# Machine-learning estimates (not calculations)

With ML-DFT (r2SCAN), we obtain for Na<sub>3</sub>O (P-31m, no. 162) a plasma frequency of 3.62 eV.
With ML-r2SCAN, from the Fermi surface, we obtain for Co<sub>3</sub>Al<sub>3</sub>HoY<sub>2</sub> (R-3m, no. 166) a mean plasma frequency of 2.38 eV.
With ML-DFT (r2SCAN), we obtain for CuZnSb2 (P-3m1) a plasma frequency of 7.32 eV.
With ML-DFT (r2SCAN), we obtain for Zr8C2N3 (C2/m) a plasma frequency of 2.75 eV.
With ML-DFT (r2SCAN), we obtain for InPt<sub>9</sub>Mg<sub>2</sub> (P-62m, no. 189) a plasma frequency of 4.37 eV.
Calculations on NiZn<sub>6</sub>MnLa<sub>3</sub>As<sub>8</sub> (Pmc2<sub>1</sub>, no. 26) with ML-DFT (r2SCAN) yield a plasma frequency of 1.46 eV.
With ML-DFT (r2SCAN), we obtain for Mg<sub>4</sub>CaGe<sub>2</sub> (P4<sub>2</sub>/mnm, no. 136) a plasma frequency of 3.09 eV.
Calculations on Ga<sub>2</sub>Al<sub>2</sub>Sr (I4/mmm, no. 139) with ML-DFT (r2SCAN) yield a plasma frequency of 4.44 eV.
Calculations on SnAlGd (P4/mmm, no. 123) with ML-DFT (r2SCAN) yield a plasma frequency of 4.21 eV.
With ML-DFT (r2SCAN), we obtain for Rh<sub>5</sub>Hf<sub>4</sub>Y (P4/mmm, no. 123) a plasma frequency of 4.86 eV.
With ML-DFT (r2SCAN), we obtain for CdHf (P4/nmm, no. 129) a plasma frequency of 4.77 eV.
With ML-r2SCAN+rVV10, we obtain for Ta<sub>2</sub>CuTe<sub>6</sub> (C2/m, no. 12) a plasma frequency of 2.17 eV.
Calculations on Mn8Sb3Te4 (C2/m) with ML-r2SCAN+rVV10 yield a plasma frequency of 1.87 eV.
With ML-DFT (r2SCAN), we obtain for Ga<sub>4</sub>CrTb (Pbam, no. 55) a plasma frequency of 2.33 eV.
With ML-DFT (r2SCAN), we obtain for Co<sub>2</sub>Zn<sub>43</sub>VTa<sub>7</sub>Hf<sub>14</sub> (P6/mmm, no. 191) a plasma frequency of 2.20 eV.
Calculations on Sc<sub>8</sub>Ge<sub>3</sub>NTe<sub>4</sub> (R-3m, no. 166) with ML-DFT (r2SCAN) yield a plasma frequency of 2.50 eV.